To the reader: each result here is what a machine-learned model estimates the named functional would give, not a calculation or measurement. Some random noise has been added.

[estimated r2SCAN] The work of separation for Cu(111) on tugarinovite-type MoO2(010) with Cr at 0.17 monolayer coverage where the two meet (remark: not checked against measurements) is about 0.9 J/m².
Checked the estimated r2SCAN+rVV10 relaxed film-substrate work of separation for the TiAl(101)/La2SiO5(-101) (X1 oxyorthosilicate structure) interface with F impurities at 1.0e15 cm⁻² (remark: this method failed a lab check: a work of adhesion's change between two substrates) and got 0.79 J/m².
According to estimated r2SCAN, the work of separation (relaxed, with the impurity staying on whichever surface gives the lower energy) for In(101) deposited over F at 5.7 atoms per nm² on Al-ended AlB2(0001) (aluminium diboride structure) (remark: not checked against measurements) equals about 0.3 J/m².
Going by estimated r2SCAN, the relaxed work of adhesion for ZrO2(110) (polar orthorhombic hafnia structure) coated with Ga(010), with 12.6 atoms of B per square nanometre at the boundary (remark: not checked against measurements) should be 0.98 J/m².
Entry for the Mo(110)/TaN-ended ε-Fe2N-type Ta2N(11-21) junction incorporating H at a coverage of 0.56 ML (remark: this method has passed no lab check, and failed one on pairs that react): estimated r2SCAN+rVV10 relaxed work of separation (cost per unit area of detaching the film, with the impurity on the more favourable face) = 3.4 J/m2.
The estimated r2SCAN+rVV10 result for the relaxed separation energy per unit area of Mg(0001) on Hf-ended orthorhombic perovskite-type SrHfO3(101) with 9.8 atoms/nm² of Cr between them (remark: this method failed a lab check: a work of adhesion's change between two substrates) is 1.6 J/m².
The table lists the estimated r2SCAN+rVV10 impurity-modified work of separation for NiAl(110) on Sc-ended ScB2(11-21) (aluminium diboride structure) with a sheet density of 4.8e14 C atoms per cm² where the two meet (remark: this method has passed no lab check, and failed one on pairs that react) as 2.7 J/m2.
Estimated r2SCAN predicts the relaxed separation work (lower of the values for leaving the impurity on the film or on the substrate) for an interface holding 2/3 ML of H between Ga(010) and TaB(111) (CrB structure) (remark: not checked against measurements) to be 1.6 J/m².
Here the work of separation (relaxed, with the impurity staying on whichever surface gives the lower energy) for the Ni(111)/polar orthorhombic hafnia-type ZrO2(100) interface after the addition of 1/3 ML of C (remark: not checked against measurements) is given by estimated r2SCAN as 1.32 J/m².
